Estimates from a network trained on simulations for possibly hypothetical materials

Within ML-r2SCAN+rVV10 with HSE06 band edges, Tl(0001) on Nb2O5(110) (B-type pentoxide structure) is found to have an electron barrier of 0.93 eV.
Within ML-r2SCAN+rVV10 with HSE06 band edges, Ni(001) on LaGaO3(100) (orthorhombic perovskite structure) is found to have an electron barrier of 2.03 eV.
vanadium(110) on a beryllium aluminate (101) substrate was studied in ML-r2SCAN+rVV10 with HSE06 band edges, where its electron barrier equals 3.84 eV.
Within ML-r2SCAN+rVV10 with HSE06 band edges, antimony(0001) on a magnesium gallate (001) substrate is found to have an electron barrier of 1.91 eV.
Re(0001) on LaAlO3(10−14) (rhombohedral perovskite structure) was studied in ML-r2SCAN+rVV10 with HSE06 band edges, where its electron barrier equals 1.54 eV.
iron(110) on a barium sulfate (001) substrate was studied in ML-r2SCAN+rVV10 with HSE06 band edges, where its electron barrier equals 3.59 eV.
cadmium(0001) on a strontium fluoride (111) substrate was studied in ML-r2SCAN+rVV10 with HSE06 band edges, where its electron barrier equals 3.25 eV.
Within ML-r2SCAN+rVV10 with HSE06 band edges, beryllium(0001) on a tantalum(V) nitride (110) substrate is found to have an electron barrier of 0.38 eV.
Cu3Au(111) on a barium fluoride (110) substrate was studied in ML-r2SCAN+rVV10 with HSE06 band edges, where its electron barrier equals 4.07 eV.
Within ML-r2SCAN+rVV10 with HSE06 band edges, aluminum(111) on an yttrium phosphate (100) substrate is found to have an electron barrier of 2.91 eV.
Within ML-r2SCAN+rVV10 with HSE06 band edges, osmium(0001) on an Al-terminated lithium aluminate (101) substrate is found to have an electron barrier of 3.43 eV.
Within ML-r2SCAN+rVV10 with HSE06 band edges, silver(001) on a potassium bromide (110) substrate is found to have an electron barrier of 2.16 eV.
Within ML-r2SCAN+rVV10 with HSE06 band edges, CuAu(101) on a baddeleyite-type hafnium oxide (−111) substrate is found to have an electron barrier of 2.19 eV.
Within ML-r2SCAN+rVV10 with HSE06 band edges, copper(001) on a calcium fluoride (110) substrate is found to have an electron barrier of 4.24 eV.
Within ML-r2SCAN+rVV10 with HSE06 band edges, strontium(111) on an yttrium phosphate (100) substrate is found to have an electron barrier of 2.17 eV.
Within ML-r2SCAN+rVV10 with HSE06 band edges, molybdenum(110) on a β-silicon nitride-type silicon nitride (10−10) substrate is found to have an electron barrier of 3.24 eV.
Within ML-r2SCAN+rVV10 with HSE06 band edges, CuAu(101) on a β-silicon nitride-type silicon nitride (10−10) substrate is found to have an electron barrier of 3.92 eV.
Os(0001) on LiTaO3(10−10) (lithium niobate structure) was studied in ML-r2SCAN+rVV10 with HSE06 band edges, where its electron barrier equals 1.72 eV.
Within ML-r2SCAN+rVV10 with HSE06 band edges, magnesium(0001) on a Sr-terminated strontium hafnate (101) substrate is found to have an electron barrier of 1.73 eV.
silver(111) on a magnesium fluoride (110) substrate was studied in ML-r2SCAN+rVV10 with HSE06 band edges, where its electron barrier equals 2.78 eV.
Within ML-r2SCAN+rVV10 with HSE06 band edges, lead(001) on an yttrium oxide (110) substrate is found to have an electron barrier of 2.40 eV.
chromium(110) on a sodium oxide (111) substrate was studied in ML-r2SCAN+rVV10 with HSE06 band edges, where its electron barrier equals 2.47 eV.
ruthenium aluminide (110) on a Sr-terminated strontium hafnate (010) substrate was studied in ML-r2SCAN+rVV10 with HSE06 band edges, where its electron barrier equals 2.39 eV.
vanadium(110) on a lithium gallate (100) substrate was studied in ML-r2SCAN+rVV10 with HSE06 band edges, where its electron barrier equals 0.84 eV.
Within ML-r2SCAN+rVV10 with HSE06 band edges, cobalt aluminide (110) on a Pb-terminated lead titanate (100) substrate is found to have an electron barrier of 1.13 eV.
Pt3Sn(111) on a strontium orthotitanate (001) substrate was studied in ML-r2SCAN+rVV10 with HSE06 band edges, where its electron barrier equals 1.11 eV.
Within ML-r2SCAN+rVV10 with HSE06 band edges, titanium(0001) on a zirconium silicate (101) substrate is found to have an electron barrier of 1.78 eV.
Within ML-r2SCAN+rVV10 with HSE06 band edges, titanium(0001) on a quartz-type silica(0001) substrate is found to have an electron barrier of 2.12 eV.
platinum(001) on a lithium phosphate (110) substrate was studied in ML-r2SCAN+rVV10 with HSE06 band edges, where its electron barrier equals 5.22 eV.
lanthanum(001) on a lanthanum scandate (010) substrate was studied in ML-r2SCAN+rVV10 with HSE06 band edges, where its electron barrier equals 1.59 eV.
CuAu(101) on a lithium tantalate (10−10) substrate was studied in ML-r2SCAN+rVV10 with HSE06 band edges, where its electron barrier equals 1.71 eV.
zinc(0001) on a potassium chloride (001) substrate was studied in ML-r2SCAN+rVV10 with HSE06 band edges, where its electron barrier equals 3.03 eV.